Estimated by a model fitted to DFT

According to estimated r2SCAN+rVV10, R-3c Al2O3(0001) on P21 Te2O5(100) has a work of separation of 1.45 J/m².

At the estimated r2SCAN+rVV10 level, yttrium monosilicide (111) deposited on ruthenium(10-10) shows a work of separation of 3.79 J/m².